Surrogate-model predictions

{"compound": "Fm-3m PrH2(111) on I-42d AgInS2(101)", "method": "ML-predicted r²SCAN+rVV10", "remark": "this method failed a lab check: work of separation", "work of separation [J/m^2]": 1.5}
{"compound": "hexagonal NbB2(10-11) deposited on rhombohedral ZnGeO3(0001)", "method": "ML-predicted r²SCAN+rVV10", "remark": "this method failed a lab check: work of separation", "work of separation [J/m^2]": 1.1}
{"compound": "orthorhombic RuAs2(101) deposited on cubic BaZrO3(100)", "method": "ML-predicted r²SCAN+rVV10", "work of separation [J/m^2]": 1.2}
{"compound": "fcc Cu(110) deposited on monoclinic CaGa4O7(110)", "method": "ML-predicted r²SCAN+rVV10", "remark": "this method failed a lab check: work of separation", "work of separation [J/m^2]": 1.6}
{"compound": "hcp Er(0001) deposited on orthorhombic Mo2C(101)", "method": "ML-predicted r²SCAN+rVV10", "work of separation [J/m^2]": 4.1}
{"compound": "hexagonal NbN(10-10) deposited on cubic PbTe(100)", "method": "ML-predicted r²SCAN+rVV10", "remark": "this method failed a lab check: work of separation", "work of separation [J/m^2]": 0.5}
{"compound": "cubic YPt3(110) deposited on B3 BeTe(110)", "method": "ML-predicted r²SCAN+rVV10", "remark": "this method failed a lab check: work of separation", "work of separation [J/m^2]": 2.2}
{"compound": "P63/mmc Pm(0001) on Cmcm TaB(111)", "method": "ML-predicted r²SCAN+rVV10", "work of separation [J/m^2]": 3.2}